Within ML-r²SCAN+rVV10 with HSE06 band edges, Pmmn Ag3Sn(001) on Fm-3m Li3Sb(111) (remark: this method failed a lab check) is found to have a barrier height Φ<sub>Bn</sub> of 0.92 eV.
the Cr<sub>2</sub>AlC(0001)/LaAsTe(001) contact was studied in ML-r²SCAN+rVV10 with HSE06 band edges (remark: this method failed a lab check), where its barrier height Φ<sub>Bn</sub> equals 0.02 eV.
Within ML-r²SCAN+rVV10 with HSE06 band edges, the CrO<sub>2</sub>(110)/MgTe(10-10) contact (remark: this method failed a lab check) is found to have a barrier height Φ<sub>Bn</sub> of 2.74 eV.
Within ML-r²SCAN+rVV10 with HSE06 band edges, the TaC(100)/NaCl(100) contact (remark: this method failed a lab check) is found to have a barrier height Φ<sub>Bn</sub> of 2.07 eV.
the TaMoN(001)/MgBr<sub>2</sub>(0001) contact, fit 2 was studied in ML-r²SCAN+rVV10 with HSE06 band edges (remark: this method failed a lab check), where its barrier height Φ<sub>Bn</sub> equals 0.17 eV.
the AuSn(0001)/PbSe(100) contact was studied in ML-r²SCAN+rVV10 with HSE06 band edges (remark: this method failed a lab check), where its barrier height Φ<sub>Bn</sub> equals -0.16 eV.
Within ML-r²SCAN+rVV10 with HSE06 band edges, the tetragonal MoO<sub>2</sub>(100)/AlN(10-10) contact, fit 2 (remark: this method failed a lab check) is found to have a barrier height Φ<sub>Bn</sub> of 3.63 eV.
Fm-3m InTe(100) on F-43m GaSb(100) was studied in ML-r²SCAN+rVV10 with HSE06 band edges (remark: this method failed a lab check), where its barrier height Φ<sub>Bn</sub> equals 0.65 eV.
Within ML-r²SCAN+rVV10 with HSE06 band edges, the RuAl(100)/CaCN<sub>2</sub>(01-12) contact (remark: this method failed a lab check) is found to have a barrier height Φ<sub>Bn</sub> of 2.28 eV.
the TaN(10-10) (P-6m2)/TiPtGe(110) contact was studied in ML-r²SCAN+rVV10 with HSE06 band edges (remark: this method failed a lab check), where its barrier height Φ<sub>Bn</sub> equals 0.86 eV.
Within ML-r²SCAN+rVV10 with HSE06 band edges, P-62m TaN(11-20) on Fd-3m ZnGa2O4(110) (remark: this method failed a lab check) is found to have a barrier height Φ<sub>Bn</sub> of 1.31 eV.
the Zr<sub>9</sub>S<sub>2</sub>(001)/BaPbO<sub>3</sub>(100) contact was studied in ML-r²SCAN+rVV10 with HSE06 band edges (remark: this method failed a lab check), where its barrier height Φ<sub>Bn</sub> equals -1.06 eV.
the Ag(111)/SrNiF<sub>6</sub>(11-20) contact was studied in ML-r²SCAN+rVV10 with HSE06 band edges (remark: this method failed a lab check), where its barrier height Φ<sub>Bn</sub> equals 0.56 eV.
Within ML-r²SCAN+rVV10 with HSE06 band edges, Fm-3m CoSi2(111) on F-43m CuBr(110) (remark: this method failed a lab check) is found to have a barrier height Φ<sub>Bn</sub> of 1.31 eV.
Within ML-r²SCAN+rVV10 with HSE06 band edges, the TbMg(100)/SrMg<sub>2</sub>Sb<sub>2</sub>(10-11) contact (remark: this method failed a lab check; 4f levels left out) is found to have a barrier height Φ<sub>Bn</sub> of 0.12 eV.
Within ML-r²SCAN+rVV10 with HSE06 band edges, Im-3m Fe(100) on R-3 BaSnF6(01-12) (remark: this method failed a lab check) is found to have a barrier height Φ<sub>Bn</sub> of 1.02 eV.
Within ML-r²SCAN+rVV10 with HSE06 band edges, the BaMoO<sub>3</sub>(100)/rhombohedral MoS<sub>2</sub>(0001) contact (remark: this method failed a lab check) is found to have a barrier height Φ<sub>Bn</sub> of 0.36 eV.
Within ML-r²SCAN+rVV10 with HSE06 band edges, the Cu(100)/LaCuO<sub>2</sub>(01-12) contact (remark: this method failed a lab check) is found to have a barrier height Φ<sub>Bn</sub> of 1.46 eV.
the Er(10-11)/MgTe(10-10) contact was studied in ML-r²SCAN+rVV10 with HSE06 band edges (remark: this method failed a lab check; 4f levels left out), where its barrier height Φ<sub>Bn</sub> equals 0.88 eV.
the Ti<sub>2</sub>O(01-11)/B(10-11) contact, fit 3 was studied in ML-r²SCAN+rVV10 with HSE06 band edges (remark: this method failed a lab check), where its barrier height Φ<sub>Bn</sub> equals 1.37 eV.
Within ML-r²SCAN+rVV10 with HSE06 band edges, the PtTe<sub>2</sub>(0001)/Sb<sub>2</sub>S<sub>3</sub>(100) contact (remark: this method failed a lab check) is found to have a barrier height Φ<sub>Bn</sub> of 0.54 eV.
Within ML-r²SCAN+rVV10 with HSE06 band edges, the YMg(100)/AlInN<sub>2</sub>(100) [wurtzite (11-20)] contact (remark: this method failed a lab check) is found to have a barrier height Φ<sub>Bn</sub> of 0.57 eV.
Within ML-r²SCAN+rVV10 with HSE06 band edges, the V<sub>3</sub>S(110)/Na<sub>4</sub>OI<sub>2</sub>(001) contact (remark: this method failed a lab check) is found to have a barrier height Φ<sub>Bn</sub> of 1.10 eV.
the Nb(100)/MgF<sub>2</sub>(100) contact was studied in ML-r²SCAN+rVV10 with HSE06 band edges (remark: this method failed a lab check), where its barrier height Φ<sub>Bn</sub> equals 2.05 eV.
Within ML-r²SCAN+rVV10 with HSE06 band edges, P-3m1 Sb2Te(0001) on Fd-3m Ca2Nb2O7(110) (remark: this method failed a lab check) is found to have a barrier height Φ<sub>Bn</sub> of 1.19 eV.
Within ML-r²SCAN+rVV10 with HSE06 band edges, the Pt(111)/Si<sub>3</sub>Sb<sub>4</sub>(10-10) (P31c) contact (remark: this method failed a lab check) is found to have a barrier height Φ<sub>Bn</sub> of 0.53 eV.
the YPt<sub>2</sub>(111)/GdNbO<sub>4</sub>(010) contact was studied in ML-r²SCAN+rVV10 with HSE06 band edges (remark: this method failed a lab check; 4f levels left out), where its barrier height Φ<sub>Bn</sub> equals 0.82 eV.
Within ML-r²SCAN+rVV10 with HSE06 band edges, the ThRh<sub>3</sub>(111)/BaSe<sub>3</sub>(100) contact (remark: this method failed a lab check) is found to have a barrier height Φ<sub>Bn</sub> of 1.00 eV.
Within ML-r²SCAN+rVV10 with HSE06 band edges, the HfTe<sub>3</sub>(001)/Ba<sub>2</sub>TiO<sub>4</sub>(010) contact (remark: this method failed a lab check) is found to have a barrier height Φ<sub>Bn</sub> of 4.77 eV.
Pm-3m PrHg(100) on Pnma Sr2Sn(001) was studied in ML-r²SCAN+rVV10 with HSE06 band edges (remark: this method failed a lab check; 4f levels left out), where its barrier height Φ<sub>Bn</sub> equals 0.29 eV.
the Mo(111)/CaTiO<sub>3</sub>(010) contact was studied in ML-r²SCAN+rVV10 with HSE06 band edges (remark: this method failed a lab check), where its barrier height Φ<sub>Bn</sub> equals 0.42 eV.
the Mo<sub>2</sub>C(010)/NaBr(100) contact was studied in ML-r²SCAN+rVV10 with HSE06 band edges (remark: this method failed a lab check), where its barrier height Φ<sub>Bn</sub> equals 1.20 eV.